compound & symmetry & system & method & remark & result \\
\hline
Zn0.75Mg0.25Se/In0.125Ga0.875As on In0.25Ga0.75As(001) & - & - & ML-HSE06+SOC & this method failed a lab check & VBO (Zn$_{0.75}$Mg$_{0.25}$Se relative to In$_{0.125}$Ga$_{0.875}$As) -1.14 eV \\
BaTiO$_3$(100) (Amm2)/ZnTe(110) (F$\bar{4}$3m), coincidence cell 2 & - & - & ML-r2SCAN+rVV10 with HSE06 band edges & - & VBO (BaTiO$_3$ relative to ZnTe) -2.44 eV \\
Ca2PtSn3 & P-6m2 & - & ML-DFT-r2SCAN & - & K$_0$ 57 GPa \\
Zr$_3$MgLi$_4$N$_6$ & R$\bar{3}$m & - & ML-DFT-HSE06 & - & estimated band gap 2.55 eV \\
Nb3Hf on amorphous SiO2 & - & - & ML-DFT-r2SCAN & a learned potential made the glass; this method failed a lab check & effective work function 3.85 eV \\
monolayer HfS2 on VN(100) & - & - & ML-r2SCAN+rVV10 with HSE06 band edges & this method failed a lab check & n-type Schottky barrier height 0.26 eV \\
72.4P$_2$O$_5$–27.6PbO glass (mol%) & - & - & ML-DFT-r2SCAN & a learned potential made the glass & static relative permittivity 7.43 \\
NiB on an α-Ga$_2$O$_3$(0001) substrate & - & - & ML-DFT-r2SCAN & - & interface energy per unit area 0.75 J/m^2 \\
interface of PbTiO$_3$ with Ag$_{0.5}$K$_{0.5}$SbO$_3$ on a (001) K$_{0.5}$Ag$_{0.5}$SbO$_3$ substrate & - & - & an ML model of a dielectric-dependent hybrid+SOC & this method failed a lab check & CBO (K$_{0.5}$Ag$_{0.5}$SbO$_3$ relative to PbTiO$_3$) -2.03 eV \\
BeSiAs$_2$ & Pna2$_1$ & - & ML-DFT-r2SCAN & - & shear modulus G 63 GPa \\
Hf3NbO & Pm-3m & (111) surface & ML-r2SCAN+rVV10 & - & surface energy γ 2.25 J/m^2 \\
66.7La$_2$O$_3$–33.3SiO$_2$ glass (mol%) & - & - & ML-DFT-r2SCAN & a learned potential made the glass & estimated band gap including tail states 4.07 eV \\
Hf$_2$NH$_2$ & P$\bar{3}$m1 & - & ML-DFT-r2SCAN & - & room-temperature resistivity 15.6 μΩ·cm \\
Au(111)/X2 oxyorthosilicate-structured Y$_2$SiO$_5$($\bar{1}$11) & - & - & ML-r2SCAN+rVV10 with HSE06 band edges & - & n-type Schottky barrier height 3.86 eV \\
NbTlO$_4$ & Pnna & - & ML-DFT-r2SCAN & - & electron effective mass m* 0.73 mₑ \\
Al$_2$ZnSb$_3$ (021) & Cc & - & ML-DFT-r2SCAN & - & surface energy γ 0.59 J/m^2 \\
interface of GaSb$_{0.625}$As$_{0.375}$ with In$_{0.625}$Al$_{0.1875}$Ga$_{0.1875}$As$_{0.375}$Sb$_{0.625}$ on a (001) GaAs substrate & - & - & ML-HSE06+SOC & this method failed a lab check & CBO (In$_{0.625}$Al$_{0.1875}$Ga$_{0.1875}$As$_{0.375}$Sb$_{0.625}$ relative to GaAs$_{0.375}$Sb$_{0.625}$) -0.33 eV \\
a-HfO$_2$/crystalline Mn$_3$ZrN$_4$ interface & - & - & ML-DFT-r2SCAN & a learned potential made the glass; this method failed a lab check & effective work function 3.94 eV \\
PdRhTi$_4$ & P4/mmm & - & ML-DFT-PBEsol & - & shear modulus G 70 GPa \\
amorphous In13Te64S16Se7 & - & - & ML-r2SCAN with HSE06's shift & a learned potential made the glass; this method failed a lab check & estimated Tauc band gap 0.65 eV \\
RbAgMgSe2 & Cmme & - & ML-r2SCAN+rVV10 & - & hole mass 0.79 mₑ \\
GaRh$_2$Zn (21$\bar{3}$0) & P6$_3$/mmc & - & ML-DFT-r2SCAN & - & work function φ 4.66 eV \\
As$_{52}$Sb$_{20}$Te$_{28}$ glass & - & - & ML-r2SCAN with HSE06's shift & a learned potential made the glass; this method failed a lab check & estimated Tauc band gap 0.52 eV \\
a-HfO$_2$/crystalline Mo$_3$VC$_4$ interface & - & - & ML-DFT-r2SCAN & a learned potential made the glass; this method failed a lab check & effective work function 4.41 eV \\
CrY on amorphous SiO2 & - & - & ML-DFT-r2SCAN & a learned potential made the glass & work per unit area to separate the interface without relaxation 2.91 J/m^2 \\
ErAu on a 6H-SiC(000$\bar{1}$) substrate & - & - & ML-r2SCAN with HSE06 band edges & this method failed a lab check; 4f levels left out & n-type Schottky barrier height 1.60 eV \\
Fe(110) on InTaO4(010) (wolframite structure) & - & - & ML-r2SCAN+rVV10 with HSE06 band edges & - & n-type Schottky barrier height 1.44 eV \\
Pt$_9$FeTa$_2$ (111) & P4/mmm & - & ML-DFT-r2SCAN & - & CO adsorption energy (r2SCAN) -1.67 eV \\
BeCu on a 6H-SiC(000$\bar{1}$) substrate & - & - & ML-r2SCAN with HSE06 band edges & this method failed a lab check & n-type Schottky barrier height 1.75 eV \\
RuGa$_2$Y & P4/mmm & neutral ruthenium monovacancy, Ru-rich growth conditions & ML-DFT-r2SCAN & - & defect formation energy 0.91 eV \\
Ru$_2$Lu$_3$Ge$_3$ & Cmcm & - & ML-DFT-r2SCAN & - & enthalpy of formation -0.82 eV/atom \\
AuNa$_3$Cs$_2$S$_3$ & C2/m & - & ML-HSE06+D3 & - & estimated band gap 3.15 eV \\